Machine-learning estimates.

Calculations on Fe5 Li5 S24 Si7 (No. 1) with ML-r²SCAN+U yield an elastic constant (C66) of 13.7 GPa.